Output of a DFT surrogate:

Within ML-r2SCAN, amorphous boron lanthanum aluminum oxide (La/(B+La+Al) = 0.35, Al/(B+La+Al) = 0.06) (remark: a learned potential made the glass) is found to have a static dielectric constant of 11.8.
Within ML-r2SCAN+rVV10 with HSE06 band edges, the Au(111)/BaAgP(0001) contact, lattice match 2 (remark: this method failed a lab check) is found to have an n-SBH of 0.96 eV.
W3Os on amorphous SiO2 was studied in ML-r2SCAN (remark: a learned potential made the glass; this method failed a lab check), where its effective work function equals 4.26 eV.
Na4SrP2 (R-3m, rhombohedral) was studied in ML-HSE06, where its high-frequency dielectric constant equals 6.06.
Within ML-r2SCAN, amorphous Ge–Te–Se (21 at.% Ge, 23 at.% Te and 56 at.% Se) (remark: a learned potential made the glass) is found to have a static dielectric constant of 11.7.
Within ML-r2SCAN+U and HSE06, Fe2F5 (C2/c, monoclinic) is found to have an εs of 8.7.
Within ML-r2SCAN with HSE06 band edges, VH2 on SiGe(110) (remark: this method failed a lab check) is found to have an n-SBH of 0.56 eV.
Within ML-HSE06, Ca14HgBeO16 (P4/mmm, tetragonal) is found to have a predicted band gap Eg of 2.72 eV.
Within ML-r2SCAN, K2LiPO4 (C2/m, monoclinic) is found to have a mh* of 7.8 m₀.
Within ML-r2SCAN+rVV10, Pr(0001) with a VN(100) overlayer (remark: this method failed a lab check) is found to have an interface separation energy of 2.33 J m⁻².
Within ML-r2SCAN+rVV10, P42/nmc HfO2(001) on P43212 ZnP2(001) (remark: this method failed a lab check) is found to have an interface separation energy of 0.72 J m⁻².
amorphous B2O3 on In2AsP was studied in ML-r2SCAN with hybrid band edges (remark: a learned potential made the glass; this method failed a lab check), where its CBO (B2O3 relative to In2AsP) equals 5.11 eV.
amorphous Ta66As34 oxide was studied in ML-HSE06 (remark: a learned potential made the glass), where its predicted band gap Eg including band-tail states equals 4.58 eV.
Within an ML model of a learned potential, amorphous Ga–Ge–As–Te–Se (13 at.% Ga, 20 at.% Ge, 26 at.% As, 31 at.% Te and 10 at.% Se) is found to have a mass density of 5.04 g cm⁻³.
Within ML-r2SCAN+rVV10 with HSE06 band edges, the Hf2Si(001)/HfS2(0001) contact (remark: this method failed a lab check) is found to have an n-SBH of 0.20 eV.
TcGeF6 (R-3, rhombohedral) was studied in ML-r2SCAN, where its electron band mass equals 12.7 m₀.
Lu2ScInO6 (P-6m2) was studied in ML-HSEsol, where its formation enthalpy equals -3.19 eV atom⁻¹.
R-3c Cr2O3(01-12) on P212121 Ag2SiO3(001) was studied in ML-r2SCAN+rVV10 with HSE06 band edges, where its VBO (Cr2O3 relative to Ag2SiO3) equals -0.29 eV.
Nb2Co2InSb (I-42d, tetragonal) was studied in ML-HSE06, where its high-frequency dielectric constant equals 21.1.
Within ML-r2SCAN, Pt2HgCd (P4/mmm, tetragonal) is found to have a bulk elastic modulus of 162 GPa.
BaMg4Pd (Pmma, orthorhombic) was studied in ML-r2SCAN (remark: without LO-TO splitting), where its highest optical phonon frequency at Γ equals 279 cm⁻¹.
the In0.0625Ga0.9375As0.5625Sb0.4375–In0.4375Ga0.5625As0.75Sb0.25 heterointerface, pseudomorphic on In0.75Al0.25As(001) was studied in ML-HSE06 with spin–orbit coupling (remark: this method failed a lab check), where its CBO (In0.4375Ga0.5625As0.75Sb0.25 relative to In0.0625Ga0.9375As0.5625Sb0.4375) equals -0.23 eV.
Within ML-r2SCAN+rVV10 with HSE06 band edges, Ni(111) on ZnF2(100) (rutile structure) is found to have an n-SBH of 1.87 eV.
Within ML-HSE06, the (110) surface of SnNiS2 (Pna21) (from the bulk band edges) is found to have an ionization energy of 5.54 eV.
the ZrV3As2 (112) surface (I4mm, tetragonal) was studied in ML-r2SCAN, where its surface formation energy equals 1.62 J m⁻².
Within ML-HSE06 with spin–orbit coupling, the In0.9375Al0.0625As–In0.0625Ga0.9375As0.0625Sb0.9375 heterointerface, pseudomorphic on GaSb(001) (remark: this method failed a lab check) is found to have a CBO (In0.0625Ga0.9375As0.0625Sb0.9375 relative to In0.9375Al0.0625As) of 0.68 eV.
Oxygen vacancy (V_O) diffusion in RaZrWO6 (P-31c, trigonal) (ion charge: -2, path: the easiest) was studied in ML-HSE06 on a learned potential's paths, where its Em equals 1.03 eV.
Within ML-r2SCAN, a neutral aluminum vacancy in Fe3CoAl4 (R3, rhombohedral) (Al-rich) is found to have an E_form of 2.18 eV.
shannonite (Pb2O(CO3)) was studied in ML-HSE06, where its high-frequency dielectric constant equals 3.91.
Nb3MnP4 (P63/mmc, hexagonal) was studied in ML-r2SCAN+rVV10, where its bulk elastic modulus equals 158 GPa.
Within ML-r2SCAN, Li3SbO4 (P2/c, monoclinic) is found to have a mh* of 3.6 m₀.
Within ML-r2SCAN and PBEsol+U, La2HoCrS6 (P-1, triclinic) is found to have an εs of 22.6.